Zr$_2$Sc$_2$Mn$_4$Fe$_7$Ni$_2$ (F$\bar{4}$3m, no. 216) | ML-DFT (r2SCAN) | lowest plasmon frequency: 11.5 eV
Ti$_3$Ga$_5$Cu$_5$Ir$_5$N$_2$ (F$\bar{4}$3m, no. 216) | ML-DFT (r2SCAN) | lowest plasmon frequency: 17.3 eV
ScZrSb (P4/nmm, no. 129) | ML-DFT (r2SCAN) | lowest plasmon frequency: 16.4 eV
Dy$_3$Pd$_2$Sb$_4$ (C2/m, no. 12) | ML-r²SCAN+rVV10 | lowest plasmon frequency: 14.9 eV
Ba$_{14}$Mg$_7$Ga$_{33}$IrRh$_{21}$ (P$\bar{4}$m2, no. 115) | ML-DFT (r2SCAN) | lowest plasmon frequency: 11.9 eV
La3Cu3Ni3Pt4 (P-1) | ML-DFT (r2SCAN) | lowest plasmon frequency: 11.2 eV
Sr$_2$Zn$_3$SnGe$_4$ (P$\bar{4}$m2, no. 115) | ML-DFT (r2SCAN) | lowest plasmon frequency: 13.2 eV
TiFe$_3$Ge$_2$P$_6$Ru$_3$ (R3, no. 146) | ML-DFT (r2SCAN) | lowest plasmon frequency: 22.0 eV
ZrSr3As4 (P3m1) | ML-DFT (r2SCAN) | lowest plasmon frequency: 13.5 eV
Ba$_2$Ir$_4$Ti$_3$Sn (P4/mmm, no. 123) | ML-DFT (r2SCAN) | lowest plasmon frequency: 11.9 eV
Ag2Sn2As (P4/mbm) | ML-DFT (r2SCAN) | lowest plasmon frequency: 12.4 eV
GaIn$_3$ (P4/mmm, no. 123) | ML-DFT (r2SCAN) | lowest plasmon frequency: 11.6 eV
NdCoSb (P63mc) | ML-DFT (r2SCAN) | lowest plasmon frequency: 14.5 eV
VCr$_2$CuN (P4/mmm, no. 123) | ML-DFT (r2SCAN) | lowest plasmon frequency: 12.5 eV
Ti$_4$MoGa$_3$ (I4/mmm, no. 139) | ML-DFT (r2SCAN) | lowest plasmon frequency: 17.6 eV
CaScAu$_3$ (Cmcm, no. 63) | ML-DFT (r2SCAN) | lowest plasmon frequency: 10.5 eV
Sn$_5$Sc$_2$Te$_2$ (Cmce, no. 64) | ML-DFT (r2SCAN) | lowest plasmon frequency: 15.2 eV
LaY2CaNi (P4/mmm) | ML-DFT (r2SCAN) | lowest plasmon frequency: 10.5 eV
ZrIrCu (Cmcm, no. 63) | ML-DFT (r2SCAN) | lowest plasmon frequency: 13.8 eV
CaAgCu$_2$ (Pnma, no. 62) | ML-DFT (r2SCAN) | lowest plasmon frequency: 8.9 eV
La4Mn3In2 (P2/m) | ML-DFT (r2SCAN) | lowest plasmon frequency: 11.9 eV
In2SnBi (Pmmn) | ML-r²SCAN+rVV10 | lowest plasmon frequency: 12.3 eV
La2Zn2Sn3 (Cmcm) | ML-DFT (r2SCAN) | lowest plasmon frequency: 12.9 eV
Sr$_2$YIn$_2$Bi$_4$ (C2/m, no. 12) | ML-r²SCAN+rVV10 | lowest plasmon frequency: 11.8 eV